Machine-learning estimates, not calculations

β-W(110) on Pd(111) | surrogate r2SCAN+rVV10 | work of separation 5.29 J/m²
RuAl(110) on YPt3(111) | surrogate r2SCAN+rVV10 | work of separation 3.64 J/m²
LuRh2(110) on Sb2Te(0001) | surrogate r2SCAN+rVV10 | work of separation 2.45 J/m²
Fm-3m Pt(110) on I4/mmm SnF4(001) | surrogate r2SCAN+rVV10 (remark: this method failed a lab check: work of separation) | work of separation 0.48 J/m²
C2/m CuAl(001) on Im-3m Fe(100) | surrogate r2SCAN+rVV10 | work of separation 4.32 J/m²
hexagonal BN(0001) on BaTiSi3O9(0001) | surrogate r2SCAN+rVV10 | work of separation 0.41 J/m²
Ti5Te4(100) on ScAl3(111) | surrogate r2SCAN+rVV10 | work of separation 0.81 J/m²
P213 CoSi(100) on Fd-3m YRh2(111) | surrogate r2SCAN+rVV10 | work of separation 3.35 J/m²
LaYO3(100) on ThOS(001) | surrogate r2SCAN+rVV10 | work of separation 1.23 J/m²
Cr5B3(101) on Pb2ZrTiO6(100) [perovskite (110)] | surrogate r2SCAN+rVV10 (remark: this method failed a lab check: work of separation) | work of separation 2.98 J/m²
Er(10-11) on AlTi4N3(0001) | surrogate r2SCAN+rVV10 | work of separation 3.26 J/m²
K3P(10-10) on MoSe2(0001) | surrogate r2SCAN+rVV10 | work of separation 0.38 J/m²
TiAl(101) on BeSe(111)A | surrogate r2SCAN+rVV10 (remark: this method failed a lab check: work of separation) | work of separation 1.42 J/m²
NiB(111) on Li(110) | surrogate r2SCAN+rVV10 | work of separation 2.26 J/m²
NdS(100) on PbTe(100) | surrogate r2SCAN+rVV10 (remark: this method failed a lab check: work of separation) | work of separation 0.69 J/m²
P63/mmc NiSb(10-10) on R-3m NaN3(01-12) | surrogate r2SCAN+rVV10 (remark: this method failed a lab check: work of separation) | work of separation 0.24 J/m²